Machine-learning estimates for materials that may not exist:

monolayer BiOBr on RuO2(110) was studied in ML-r²SCAN+rVV10, where its W_ad (unrelaxed) equals 0.40 J m⁻².
Within ML-HSE06 + spin-orbit coupling, the Zn₀.₃₇₅Cd₀.₆₂₅S₀.₆₈₇₅Te₀.₃₁₂₅/In₀.₄₃₇₅Al₀.₅₆₂₅As heterojunction grown on InP(001) (remark: this method failed a lab check) is found to have an E_v(Zn₀.₃₇₅Cd₀.₆₂₅S₀.₆₈₇₅Te₀.₃₁₂₅) - E_v(In₀.₄₃₇₅Al₀.₅₆₂₅As) of -0.28 eV.
tetragonal Zn₂NiF₆ (space group I4/mmm, tetragonal) was studied in ML-r²SCAN+U, where its effective mass of electrons equals 0.52 m_e.
amorphous La₀.₄₂Si₀.₃₇Sc₀.₂₁Ox was studied in ML-HSE (remark: a learned potential made the glass), where its estimated band gap (tail states included) equals 5.60 eV.
A pair of Ir_Mo and Mo_Ir antisite defects in D019 MoIr₃ (charge: 0) was studied in ML-r²SCAN, where its close anti-site pair energy equals 1.61 eV.
tetragonal BaNp₃NiP₂Rh₁₀ (space group I4̄m2, tetragonal) was studied in ML-r²SCAN, where its formation energy from the elements equals -0.67 eV atom⁻¹.
Within ML-r²SCAN+rVV10, Rb2Cu12B3C9N9 (space group Pmmm) is found to have an estimated bandgap of 0.40 eV.
triclinic Hf₂Ta₂AlCu₃O₁₂ (space group P1̄, triclinic) was studied in ML-HSE, where its estimated bandgap equals 3.18 eV.
A dilute Ta impurity in Rh was studied in ML-r²SCAN, where its heat of solution ΔH_sol from the pure element equals -2.29 eV.
Within ML-r²SCAN+rVV10 with HSE06 band edges, In(101) on Li2CO3(001) (zabuyelite structure) is found to have a Schottky barrier height for electrons of 3.33 eV.
Zr(0001) on HfGeO4(112) (scheelite structure) was studied in ML-r²SCAN+rVV10 with HSE06 band edges, where its Schottky barrier height for electrons equals 1.92 eV.
monoclinic ordered Zn₀.₅Hg₀.₅Br₂ (space group P2₁/c, monoclinic) was studied in ML-r²SCAN+rVV10, where its shear modulus equals 6.1 GPa.